# Machine-learning estimates for materials that may not exist

With ML-r2SCAN+rVV10, we obtain for single-layer SnO in contact with Hf (0001) a W<sub>ad</sub> (unrelaxed) of 1.58 J m⁻². With ML-r2SCAN+rVV10, we obtain for single-layer Bi<sub>2</sub>Te<sub>3</sub> in contact with VTe<sub>2</sub> a W<sub>ad</sub> (unrelaxed) of 0.26 J m⁻².